Output of a DFT surrogate for known or invented materials:

ML-r2SCAN run on MgIn₃Ga₈B₂Pd₄ in P4/m finished: bulk modulus under hydrostatic loading = 90 GPa
ML-r2SCAN run on CsNaHgF6 in P312 finished: bulk modulus under hydrostatic loading = 22 GPa